Surrogate-model predictions

Crystal, Space group, Case, Method, Binding energy (positive if they attract) (between neutral defects) [eV]
ZrSiO4 (zirconium orthosilicate), No. 141, strontium–arsenic complex (Sr_{Si}–As_{Si}), ML-predicted HSE06 hybrid DFT, 3.8